Rough figures, taken from calculations and perturbed at random

Q: What does approximate HSE give for Ga on Ge's site next to Si on Ge's site in rutile GeO2 [P42/mnm]?
A: The transition level below conduction band (0/-1) is 3.43 eV.

Task: estimate the approximate HSE result for a defect pair of substitutional silicon on the aluminum site and the hydrogen interstitial in α-alumina [R-3c] (remark: Si_Al–H_i(-2) has rearranged away from the named sites).
Answer: transition level below conduction band (-1/-2) 1.86 eV

Q: What does approximate HSE give for Si on C's site next to interstitial H in 4H-SiC [P63mc]?
A: The transition level below conduction band (+1/-1) is 1.24 eV.

Q: What does approximate HSE give for a defect pair of substitutional germanium on the aluminum site and the nitrogen self-interstitial in wurtzite aluminum nitride [P6₃mc]?
A: The transition level below conduction band (0/-2) is 1.26 eV.

Q: What does approximate HSE give for Al on Si's site next to N on O's site in HfSiO4 [I41/amd] (remark: Al_Si–N_O(+6) has rearranged away from the named sites; Al_Si–N_O(+6) may not be converged; Al_Si–N_O(+4) has rearranged away from the named sites)?
A: The transition level below conduction band (+6/+4) is 7.06 eV.

Task: estimate the approximate HSE result for As on N's site next to Sc on Ga's site in wurtzite GaN [P63mc].
Answer: transition level below conduction band (+2/+1) 3.53 eV

Task: estimate the approximate HSE result for a defect pair of substitutional magnesium on the zirconium site and the oxygen vacancy in m-zirconia (remark: the host may rearrange around Mg_Zr–v_O(+2)).
Answer: transition level below conduction band (+2/0) 4.83 eV

Q: What does approximate HSE give for a defect pair of substitutional nitrogen on the oxygen site and substitutional zirconium on the scandium site in cubic scandium oxide?
A: The transition level below conduction band (+1/0) is 4.35 eV.

Q: What does approximate HSE give for a defect pair of substitutional titanium on the hafnium site and substitutional yttrium on the zirconium site in HZO [Pc] (compositionally ordered alloy) (remark: the host may rearrange around Ti_Hf–Y_Zr(+1))?
A: The transition level below conduction band (+1/0) is 4.74 eV.

Task: estimate the approximate HSE result for Be on C's site in C [Fd-3m].
Answer: transition level below conduction band (-1/-2) 3.33 eV

Q: What does approximate HSE give for Ge on Ga's site next to Sn on Ga's site in β-Ga2O3 [C2/m] (remark: at or just beyond a band edge in HSE06)?
A: The transition level below conduction band (+2/0) is 0.09 eV.

Task: estimate the approximate HSE result for a defect pair of the indium vacancy and the phosphorus vacancy in zinc-blende indium phosphide [F-43m].
Answer: transition level below conduction band (0/-2) 0.47 eV